ML-r2SCAN+U gives Mn$_5$V$_4$O$_{12}$ (C2/c, No. 15) an electron effective mass m* of 8.4 m_0.
ML-r2SCAN+rVV10 predicts that Rb$_2$TlCrS$_4$ (Fddd, No. 70) has an electron effective mass m* of 2.9 m_0.
ML-r2SCAN+rVV10 gives FrLiMgS$_2$ (I-4m2, No. 119) an electron effective mass m* of 0.31 m_0.
ML-r2SCAN+rVV10 gives Cs$_2$O$_3$ (C2, No. 5) an electron effective mass m* of 4.9 m_0.
ML-DFT (r2SCAN) gives TaNbSi2N6 (Pbcn) an electron effective mass m* of 0.91 m_0.
ML-r2SCAN+rVV10 gives Cs$_3$Hf$_3$Po$_2$S$_4$F$_3$ (P-1, No. 2) an electron effective mass m* of 0.81 m_0.
ML-r2SCAN+rVV10 gives TiMn$_2$Cu$_3$Bi$_3$O$_{12}$ (Cc, No. 9) an electron effective mass m* of 2.29 m_0.
ML-r2SCAN+rVV10 predicts that InH$_4$Se (Amm2, No. 38) has an electron effective mass m* of 0.50 m_0.
ML-r2SCAN+rVV10 gives C$_{10}$H$_{10}$N$_6$O (C2/c, No. 15) an electron effective mass m* of 5.6 m_0.
ML-DFT (r2SCAN) gives Ba$_5$Na$_2$F$_{12}$ (C2/m, No. 12) an electron effective mass m* of 0.59 m_0.
ML-DFT (r2SCAN) gives Sr$_3$ZnO$_4$ (P4$_2$/ncm, No. 138) an electron effective mass m* of 0.45 m_0.
ML-r2SCAN+rVV10 predicts that Fr4CaMg3Ge2Se2S8 (Fddd) has an electron effective mass m* of 0.54 m_0.
ML-r2SCAN+rVV10 gives Sn2SeS3 (P21/m) an electron effective mass m* of 0.45 m_0.
ML-DFT (r2SCAN) gives YInBiSbO$_7$ (P2$_1$, No. 4) an electron effective mass m* of 0.97 m_0.
ML-r2SCAN+rVV10 predicts that C$_2$H$_6$AsCl$_2$ (P-1, No. 2) has an electron effective mass m* of 1.35 m_0.
ML-r2SCAN, over all directions predicts that Lu$_3$O$_4$ (C2/c, No. 15) has an electron effective mass m* of 0.59 m_0.
ML-DFT (r2SCAN) predicts that LiGaF$_4$ (Cmmm, No. 65) has an electron effective mass m* of 0.61 m_0.
ML-DFT (r2SCAN) gives GdBiCu$_2$O$_2$Se$_2$ (P4mm, No. 99) an electron effective mass m* of 0.205 m_0.
ML-DFT (r2SCAN) gives Ra$_2$CeHfO$_6$ (Fm-3m, No. 225) an electron effective mass m* of 39 m_0.
ML-r2SCAN+rVV10 gives Ba$_3$Tl$_{14}$Bi$_4$Te$_7$O$_{22}$ (C2/c, No. 15) an electron effective mass m* of 0.65 m_0.
ML-r2SCAN+rVV10 gives Na$_2$LiBr$_3$ (Immm, No. 71) an electron effective mass m* of 0.34 m_0.
ML-r2SCAN+rVV10 gives Rb$_2$NaScCl$_6$ (Fm-3m, No. 225) an electron effective mass m* of 4.3 m_0.
ML-r2SCAN+rVV10 predicts that AlZnPoAuSe$_2$ (P2/c, No. 13) has an electron effective mass m* of 0.256 m_0.
ML-r2SCAN+rVV10 gives C$_6$H$_2$O$_2$Cl$_4$ (P2$_1$/c, No. 14) an electron effective mass m* of 3.7 m_0.